# Values estimated by a neural network

ML-r2SCAN+rVV10 run on Ca2Ga3Si [Pmm2] finished: modulus of elasticity in shear = 47.8 GPa